Learned estimates of DFT results for real and hypothetical materials (not first-principles results).

Formula	Theory	Electron barrier [eV]
polar orthorhombic hafnia-structured HfO2(110) with a Cd(0001) overlayer	ML-r2SCAN+rVV10 with HSE06 band edges	2.49
Al2SiO5(101) with a Pd(001) overlayer	ML-r2SCAN+rVV10 with HSE06 band edges	3.40
PbF2(111) with a Cu(111) overlayer	ML-r2SCAN+rVV10 with HSE06 band edges	2.34
Ta2O5(111) with a Ti(0001) overlayer	ML-r2SCAN+rVV10 with HSE06 band edges	0.57
Na2O(111) with an AgMg(110) overlayer	ML-r2SCAN+rVV10 with HSE06 band edges	2.33
rutile-structured TiO2(110) with a Ba(110) overlayer	ML-r2SCAN+rVV10 with HSE06 band edges	0.27
NaTaO3(120) with a Tl(0001) overlayer	ML-r2SCAN+rVV10 with HSE06 band edges	-0.12
Cu2O(111) with a Rh(111) overlayer	ML-r2SCAN+rVV10 with HSE06 band edges	1.09
MgO(110) with a Pt(001) overlayer	ML-r2SCAN+rVV10 with HSE06 band edges	3.63
Cd(0001) on Al2SiO5(001) (andalusite structure)	ML-r2SCAN+rVV10 with HSE06 band edges	3.21
LiGaO2(010) with a Li(110) overlayer	ML-r2SCAN+rVV10 with HSE06 band edges	0.69
BaF2(110) with a Pb(111) overlayer	ML-r2SCAN+rVV10 with HSE06 band edges	3.76